Estimates, from a fitted model

ML-estimated band gap [eV]
Tl$_{2}$BaGe$_{2}$O$_{8}$ 2.82
Cu$_{2.1}$Zn$_{0.927}$Hg$_{0.103}$Ge$_{0.42}$Si$_{0.54}$Se$_{4}$ (space group I$\bar{4}$, #82) 1.53
Al$_{2}$Rh$_{0.05}$Ti$_{0.95}$O$_{5}$ 3.51
Tm$_{0.9}$Lu$_{0.1}$V$_{2}$BiO$_{8}$ 2.64
Ag$_{2}$SiSb$_{2}$S$_{6}$ 2.01
NbNa$_{3}$Ba$_{2}$P$_{6}$O$_{21}$ 4.04
Fe$_{0.2}$Co$_{0.8}$Sb$_{2}$O$_{4}$ 2.18
BaGd2Ti3O10 3.39
PrCa$_{4}$As$_{3}$O$_{10}$ 4.00
TbKGeSe$_{4}$ 2.19
Na$_{2}$Se$_{0.5}$S$_{0.5}$ 2.29
CuGa$_{0.34}$In$_{0.66}$Te$_{2}$ 1.09
InSb$_{0.06}$As$_{0.94}$ 0.35
Sb$_{0.7}$Al$_{0.3}$ 0.62
CaGe$_{7}$P$_{10}$ 1.17
Sr2Se2O7 4.70
Fe$_{0.17}$ZrS$_{0.8}$O$_{1.2}$ 1.88
ZnCa$_{2}$As$_{2}$ 1.49
Cs4Lu3Ag5S9 2.73
Li2As2S3O15 5.64
Bi$_{2}$Sn$_{4}$Cu$_{2}$CaTe$_{10}$ 0.44
MnCu$_{2}$EuSe$_{4}$ 1.04
CsGa0.1In0.9Se2 2.61
Sr3Bi4S9 1.08
Ca2Y4Ti3O14 3.75
AuMo$_{2}$CsO$_{8}$ 2.31
Be$_{0.9}$Ge$_{0.1}$O (space group Pnma, #62) 7.00
Ge$_{0.62}$Sn$_{0.38}$Se 0.96
Bi2S2.97Se0.03 1.24
ZnHfSm$_{4}$O$_{9}$ 4.82
Cd$_{4}$NdB$_{3}$S$_{10}$ 2.68
Fe$_{4}$Rb$_{14}$O$_{13}$ 2.32